Approximate values from a learned model (not first-principles results)

Within ML-r²SCAN and PBEsol+U, manganese aluminate (MnAl2O4) [No. 82] is found to have a static relative permittivity of 6.6. Ba3LaP3 [No. 198] was studied in ML-HSEsol, where its static relative permittivity equals 26.6. Sc6Si10O29 [No. 2] was studied in ML-HSE, where its static relative permittivity equals 9.0. Within ML-r²SCAN+rVV10, Cs2Hg3F8 [No. 70] is found to have a static relative permittivity of 8.9. C3H8NNaO6S [No. 14] was studied in ML-r²SCAN, where its static relative permittivity equals 4.59. Within ML-r²SCAN+U and HSE06, CuMgFe4O8 [No. 12] is found to have a static relative permittivity of 13.9. Within ML-r²SCANh, SrZr2O5 [Pnma] is found to have a static relative permittivity of 14.9. Within ML-r²SCAN and r²SCAN+rVV10, Ba(H2AsO2)2 [No. 68] is found to have a static relative permittivity of 6.52. KBe(SO4)(OH) [P21/m] was studied in ML-r²SCAN+rVV10 and HSE06, where its static relative permittivity equals 5.35. Within ML-r²SCAN and HSE06, ScIrPdF9 [No. 22] is found to have a static relative permittivity of 5.90. Within ML-r²SCANh, Na14Np7Be3N23 [No. 2] is found to have a static relative permittivity of 16.4. Cs2Pt3US6 [No. 69] was studied in ML-r²SCAN+rVV10 and PBEsol+U, where its static relative permittivity equals 11.5. Li2V4FeSbO15 [No. 65] was studied in ML-r²SCAN, where its static relative permittivity equals 12.2. Sr2SiBa2S2 [P21/m] was studied in ML-r²SCAN and r²SCAN+rVV10, where its static relative permittivity equals 21.5. Within ML-r²SCAN and r²SCAN+rVV10, Ca(F2PC4)2·F2C [P-1] is found to have a static relative permittivity of 4.43. NaSrCaAlTe4 [Pc] was studied in ML-r²SCAN, where its static relative permittivity equals 11.1. CaNdNiTaO6 [No. 4] was studied in ML-r²SCAN+U and PBEsol+U, where its static relative permittivity equals 19.6. Within ML-r²SCANh, Mo2TeSe3 [No. 129] is found to have a static relative permittivity of 13.8. Mg8Hg3GeS12 [No. 1] was studied in ML-r²SCAN, where its static relative permittivity equals 10.5. SrIn2(P2O7)2 [No. 15] was studied in ML-r²SCAN, where its static relative permittivity equals 8.3. Within ML-r²SCAN and HSE06, BaSr26O27 [No. 225] is found to have a static relative permittivity of 18.2. Er(OH)2Br [No. 11] was studied in ML-r²SCAN and r²SCAN+rVV10, where its static relative permittivity equals 9.5. Within ML-r²SCAN and r²SCAN+rVV10, Y6Ag2Sn3PdSe14 [No. 2] is found to have a static relative permittivity of 29.9. Al2CTe [No. 122] was studied in ML-r²SCAN, where its static relative permittivity equals 12.7. Within ML-r²SCAN, Sc2Hf2O7 [No. 5] is found to have a static relative permittivity of 17.1. Within ML-r²SCAN, Co4SnO8 [No. 216] is found to have a static relative permittivity of 10.4. Within ML-HSE, Ho2NiGeO6 [No. 29] is found to have a static relative permittivity of 13.0. Within ML-r²SCAN, CsLiPbF6 [No. 149] is found to have a static relative permittivity of 6.03. Within ML-r²SCAN, RbHgRhF6 [No. 4] is found to have a static relative permittivity of 7.6. Rb5AgP2 [P63/mmc] was studied in ML-r²SCAN and r²SCAN+rVV10, where its static relative permittivity equals 11.1. Within ML-r²SCAN, Na2SiMo2Pd2O10 [No. 160] is found to have a static relative permittivity of 11.7. KScS2O8 [No. 15] was studied in ML-r²SCAN+U, with HSE06's ε∞, where its static relative permittivity equals 7.3.